Estimated by a model fitted to DFT

According to ML-HSE06, interstitial Li directly beside a single Re atom replacing Hf in polar orthorhombic HfO2 [Pca21] has a charge-conserving binding energy for Re_Hf(0) + Li_i(+1) → Re_Hf–Li_i(+1) of 0.21 eV.